TiNb4S10 (P-62m) was studied in ML-r2SCAN+rVV10, where its elastic constant (C12) equals 56 GPa. Within ML-r2SCAN, SrAu9Rh2 (I41/amd) is found to have a cohesive energy of 3.78 eV/atom. Within ML-r2SCAN+U, monoclinic Tl5Ce2F12 (C2/m) is found to have a magnetisation of 0.034 T. Within ML-r2SCAN, AgRbHgF6 (P3m1) is found to have an electron mass (in the ab plane) of 4.3 m_e.